Output of a DFT surrogate for possibly hypothetical materials

We ran ML-r2SCAN+U on Ca<sub>2</sub>FeNpO<sub>6</sub> (P-1, No. 2) and found that its Curie-Weiss temperature θ<sub>CW</sub> is 20 K.

When R-3m MoB2(10-14) on P6/mmm BaAg5(11-21) is calculated with ML-r2SCAN+rVV10, the contact potential V<sub>c</sub> is 1.39 eV.

We ran ML-DFT (r2SCAN) on NbPd<sub>3</sub> (P3<sub>1</sub>21, No. 152) and found that its B/G is 2.82.

When TiGePd4O12 (P-1) is calculated with ML-DFT (r2SCAN), the magnetic moment is 0.000 Bohr magnetons per atom.

We ran ML-r2SCAN+rVV10 on SrF<sub>2</sub>(110) on top of CaSc<sub>2</sub>O<sub>4</sub>(001) and found that its minimum interfacial distance is 2.16 Å.

When MgZr₁₀InBiAs₁₁ (Pmm2, No. 25) is calculated with ML-DFT (r2SCAN), the magnetic moment is 0.000 Bohr magnetons per atom.

We ran ML-r2SCAN+rVV10 with HSE06 band edges on F on the Se site in cadmium selenide (P6<sub>3</sub>mc, No. 186) (at the chemical potential limit most favorable to the defect) (remark: further charges may be stable) and found that its defect formation energy at the valence band maximum (q = -1) is 3.13 eV.

When Ca<sub>4</sub>SrFeW<sub>2</sub>O<sub>12</sub> (P2/m, No. 10) is calculated with ML-r2SCAN+U, the spontaneous magnetization is 0.014 T.

We ran ML-r2SCAN+rVV10 shifted to the HSE06 gap on CuMgInS<sub>3</sub> (Cm, No. 8) and found that its direct optical absorption coefficient α at λ = 589 nm is 3.4 per μm.

We ran ML-DFT (r2SCAN) on Hf<sub>22</sub>Ge<sub>6</sub>B<sub>5</sub>AsP (C2/m, No. 12) and found that its minimum reflectance of the dip is 44.0 %.

When FeNi6Pt (P4/mmm) is calculated with ML-DFT (r2SCAN), the wavelength of the reflectance dip is 561 nm.

When Ba<sub>4</sub>Sr<sub>2</sub>U<sub>3</sub>Cd<sub>3</sub>O<sub>18</sub> (P-4m2, No. 115) is calculated with ML-DFT (r2SCAN), the density of states effective mass for electrons is 32 m_0.